## PtO(NO3)2 (space group I-4)
ML-r2SCAN+rVV10 results
hole mass: 6.0 m_e

## Fr2RbCoF6 (space group #225)
ML-r2SCAN+U results
hole mass: 30.8 m_e

## Cs25Rb2Na3H30 (space group #2)
ML-r²SCAN results
hole mass: 1.96 m_e

## Ga5H5CoN2S2 (space group #14)
ML-r2SCAN+rVV10 results
hole mass: 3.9 m_e

## Y2Al2SnSe6S4 (space group #10)
ML-r2SCAN+rVV10 results
hole mass: 1.15 m_e

## Ca2HgSe3 (space group #164)
ML-r2SCAN+rVV10 results
hole mass: 0.78 m_e

## Mg2BeO3 (space group #36)
ML-r²SCAN results
hole mass: 2.57 m_e

## UTl3Sb6Te14 (space group Pnc2)
ML-r2SCAN+rVV10 results
hole mass: 1.16 m_e

## Tl4SnS5 (space group #1)
ML-r2SCAN+rVV10 results
hole mass: 0.96 m_e

## AlSb (space group P63mc)
ML-r2SCAN+rVV10 results
hole mass: 0.46 m_e

## TeH5C3N6 (space group #32)
ML-r2SCAN+rVV10 results
hole mass: 3.6 m_e

## La3Al2RhS9 (space group #6)
ML-r²SCAN results
hole mass: 1.97 m_e

## CaMgCoF6 (space group #163)
ML-r2SCAN+U results
hole mass: 38 m_e

## KCoO2 (space group P63/mmc)
ML-r2SCAN+U results
hole mass: 4.6 m_e

## Pb2CaO2IF (space group Cm)
ML-r2SCAN+rVV10 results
hole mass: 1.42 m_e

## CaMg2F8 (space group #12)
ML-r²SCAN results
hole mass: 5.6 m_e

## MnGeSb2O8 (space group #148)
ML-r2SCAN+U results
hole mass: 8.9 m_e

## Li2NiZrO4 (space group #119)
ML-r2SCAN+U results
hole mass: 1.40 m_e

## Mn5SnO8 (space group #5)
ML-r2SCAN+U results
hole mass: 3.5 m_e

## Zn2VO3(PO4) (space group #8)
ML-r²SCAN results
hole mass: 2.22 m_e

## Hf2CoRhBi2 (space group #1)
ML-r²SCAN results
hole mass: 0.84 m_e

## Rb5SbO4F2 (space group Amm2)
ML-r²SCAN results
hole mass: 6.9 m_e

## SrZnTeO5 (space group #15)
ML-r²SCAN results
hole mass: 2.99 m_e

## Ge4H9B5La2O15 (space group #9)
ML-r2SCAN+rVV10 results
hole mass: 7.6 m_e

## RbZnAuSe2 (space group #67)
ML-r2SCAN+rVV10 results
hole mass: 0.59 m_e

## Rb2CuPdBr5 (space group Ibam)
ML-r2SCAN+rVV10 results
hole mass: 1.21 m_e

## Cs2PuHfTl2Br12 (space group P1)
ML-r2SCAN+rVV10 results
hole mass: 4.5 m_e

## Ba3LuB9O18 (space group P63/m)
ML-r²SCAN results
hole mass: 5.7 m_e

## Ti(SeO3)2 (space group #164)
ML-r2SCAN+rVV10 results
hole mass: 1.99 m_e

## Tb3Sn2As2O12F3 (space group #2)
ML-r²SCAN results
hole mass: 8.4 m_e

## HgIn2Se2Br3 (space group #62)
ML-r2SCAN+rVV10 results
hole mass: 4.2 m_e

## Na3Tl3MgCl8 (space group #166)
ML-r2SCAN+rVV10 results
hole mass: 1.09 m_e